Learned estimates of DFT results for possibly hypothetical materials (not calculations).

Crystal; Symmetry; Method; RMS Fermi velocity [×10⁵ m/s]
LaYPt2Cu; I-4m2; ML-r2SCAN meta-GGA; 4.73
Sc5PtZn4; P4/mmm; ML-r2SCAN meta-GGA; 4.32
Pd7Pt; Fm-3m; ML-r2SCAN meta-GGA; 3.94
Hf4ZrFe3; Pmm2; ML-r2SCAN meta-GGA; 2.47
ZrMo2Mn9; R-3m; ML-r2SCAN meta-GGA; 1.19
V4GaSi3; I4/mcm; ML-r2SCAN meta-GGA; 2.00
VZn2Al8; C2/m; ML-r2SCAN meta-GGA; 5.34
Ga8Se; P-62m; ML-r2SCAN meta-GGA; 10.8
ONi2PdGa; P4/mmm; ML-r2SCAN meta-GGA; 3.17
TiCdRh; Cmcm; ML-r2SCAN meta-GGA; 4.33
Y11Co4Zn9; Cmmm; ML-r2SCAN meta-GGA; 2.64
Ce3Pt2Ge4; C2/m; ML-r2SCAN meta-GGA; 1.89
V4CoS8; C2/m; ML-r²SCAN+rVV10; 1.48
Mg4TaGa3N8; R-3m; ML-r2SCAN meta-GGA; 3.00
La18U4Al12Ga2Ru3; Pmm2; ML-r2SCAN meta-GGA; 1.63
CrCu9Si12B6; P1; ML-r2SCAN meta-GGA; 3.57
Al3BiAsRh4; C2/m; ML-r2SCAN meta-GGA; 5.23
Ba3Cu4Si4; C2/m; ML-r2SCAN meta-GGA; 3.87
Ti2Fe7Co3Mo4Pd3; P-3m1; ML-r2SCAN meta-GGA; 2.12
Sc2Ir2PtH5; Imm2; ML-r2SCAN meta-GGA; 6.13
Pd3MnRu8; R32; ML-r2SCAN meta-GGA; 2.63
HgNi3; P-6; ML-r2SCAN meta-GGA; 3.39
Zr3TaPb2C3; P3m1; ML-r2SCAN meta-GGA; 6.52
La4TiN4; I4/m; ML-r2SCAN meta-GGA; 3.60
CuCo5Te8; Pnma; ML-r²SCAN+rVV10; 3.14
Mg5Ni5Sb; P3m1; ML-r2SCAN meta-GGA; 3.69
SrIn2Zr3; P6/mmm; ML-r2SCAN meta-GGA; 3.85
NbZrAsMg; P63mc; ML-r2SCAN meta-GGA; 3.48
HfPtRuZn; Pmmm; ML-r2SCAN meta-GGA; 6.26
Ti2CoBe; Fm-3m; ML-r2SCAN meta-GGA; 3.07
Ba6Ir2Al; Fmmm; ML-r²SCAN+rVV10; 3.35
Sr2AuGe3; Fmmm; ML-r2SCAN meta-GGA; 4.56